At the ML-r2SCAN+rVV10 level, the (021) surface of SrTa2N4 in Pnma shows a VBM depth below vacuum of 4.5 eV.
At the ML-DFT (r2SCAN) level, the (001) NaGdSiS4 surface in P2_1, no. 4 shows a VBM depth below vacuum of 5.1 eV.
At the ML-r2SCAN+rVV10 level, the (100) K2TcCl6 surface in Fm-3m, no. 225 shows a VBM depth below vacuum of 6.1 eV.
According to ML-DFT (r2SCAN), the (311) Nb2Te2O9 surface in Fdd2, no. 43 has a VBM depth below vacuum of 7.3 eV.